Estimates, from a fitted model

# ML-estimated thermal conductivity [W m⁻¹ K⁻¹]; ML-estimated modulus of rigidity [GPa]
CoWS$_3$ (C2/m), 7.0 40.6
Fe$_2$S$_3$, 5.1 37.9
MnGe$_2$, 11 60
Mg$_2$Ge$_{0.18}$Si$_{0.82}$, 4.2 47.7
CaB$_{3.7}$Rh$_{0.3}$O$_6$F$_2$, 3.3 45.8
HoScTe$_3$, 1.1 25.7
CdGeN$_2$, 21 76
GaGeI$_7$, 0.72 5.9